Machine-learning estimates, not calculations

zircon-type ZrSiO4, C-on-Zr substitution and Fe substituting for Si on neighbouring sites by surrogate HSE06 => binding energy of the pair in charge state -4 0.29 eV
rutile SnO2, one Ba atom in place of a host Sn atom immediately neighbouring an empty Sn lattice site by ML-HSE06 => binding energy with the Fermi level at mid-gap 2.88 eV